ML-r²SCAN gives the (110) surface of SrErCuS3 (Cmcm) a surface energy of 0.70 J/m2.